Estimates for ideal, clean interfaces

compound & theory & remark & work of separation [J m⁻²] \\
\hline
I4$_1$md NbAs(103) grown on Fddd Ag$_2$SO$_4$(111) & ML-r2SCAN+rVV10 & this method failed a lab check: work of separation & 1.08 \\